# Values estimated by a neural network

* TiMo2(010) surface in Fmmm: ML-r²SCAN surface energy 2.63 J/m2
* HfPtGa6 in R-3m: ML-r²SCAN estimated band gap 0.00 eV
* ScHfNbB6 in P4/mmm: ML-r²SCAN phonon-limited resistivity at 300 K 8.0 μΩ cm
* Y2Pt2Ag in Immm: ML-r²SCAN shear modulus 33.6 GPa